* Ba₃SeO₆ [Fm3̄m]: ML-r2SCAN meta-GGA estimated min. direct gap (incl. SOC) 3.24 eV